Estimated by a model fitted to DFT

formula & space group & system & functional & binding energy E$_{b}$ (Fermi level at the host's own trapped hole's level, isolated defects minus complex) [eV] \\
\hline
monoclinic HfO$_{2}$ & No. 14 & Ca$_\text{Hf}$–N$_\text{i}$ center & surrogate DFT-HSE06 & 1.04 \\